Surrogate-model predictions

| Compound | Space group | System | Functional | Result |
|---|---|---|---|---|
| zinc-blende InP | - | one As atom in place of a host In atom and a vacancy on the In sublattice on neighbouring sites | ML-predicted HSE06 | binding energy (positive if they attract) (between neutral defects) 1.66 eV |
| monoclinic ZrO2 | - | vacant O site beside As at an O site | ML-predicted HSE06 | binding energy (positive if they attract) (As_O(-1) + v_O(0) → As_O–v_O(-1)) 0.68 eV |
| HfZrO4 | Pc | Ag on Zr's site next to F on O's site, an ordered alloy | estimated HSE06 | energy gain upon Ag_Zr(0) + F_O(+1) → Ag_Zr–F_O(+1) 0.56 eV |
| hexagonal BN | - | interstitial Na immediately neighbouring La occupying one B site | ML-estimated HSE06 | binding energy when E_F lies at mid-gap 1.04 eV |